Rough figures, taken from calculations and perturbed at random.

The predicted conduction band offset ΔEc (positive if lower in Cu3NbSe4) for the F-43m titanium nickel tin (110)/P-43m copper niobium selenide (110) interface, using approximate r2SCAN+rVV10 with HSE06 band edges, is -0.83 eV.
The approximate r2SCAN+rVV10 with HSE06 band edges conduction band offset ΔEc (positive if lower in Si3Ge) for the Pnma sodium pentasulfide (011)/P-4m2 Si3Ge(110) [diamond structure (100)] interface is 1.4 eV.
When the Pa-3 ruthenium disulfide (100)/P-4m2 Si3Ge(110) [diamond structure (100)] interface is treated with approximate r2SCAN+rVV10 with HSE06 band edges, the conduction band offset ΔEc (positive if lower in Si3Ge) is 0.3 eV.
Question: For the Cc gallium(III) selenide (010)/Fm-3m argon(100) interface, what is the conduction band offset ΔEc (positive if lower in Ar) in approximate r2SCAN+rVV10 with HSE06 band edges? Answer: -3.22 eV.
In the approximate r2SCAN+rVV10 with HSE06 band edges description of the R3c lithium niobate (11-20)/P42/mnm magnesium fluoride (100) interface, the conduction band offset ΔEc (positive if lower in MgF2) is -3.01 eV.
Here the conduction band offset ΔEc (positive if lower in Li2AgSb) for the I41/amd scandium vanadate (101)/F-43m Li2AgSb(110) interface is given by approximate r2SCAN+rVV10 with HSE06 band edges as -0.5 eV.
In the case of the P-4m2 AlGaAs2(112) [zincblende (110)]/P63/mmc tungsten disulfide (0001) interface, the conduction band offset ΔEc (positive if lower in WS2) from approximate r2SCAN+rVV10 with HSE06 band edges is 0.10 eV.
For the conduction band offset ΔEc (positive if lower in LuN) of the Cm boron carbide (010)/Fm-3m lutetium nitride (100) interface, approximate r2SCAN+rVV10 with HSE06 band edges yields about 2.88 eV.
The approximate r2SCAN+rVV10 with HSE06 band edges number for the conduction band offset ΔEc (positive if lower in WO3) of C2221 Y3TaO7(010) on P4/nmm WO3(001) is about 4.9 eV.
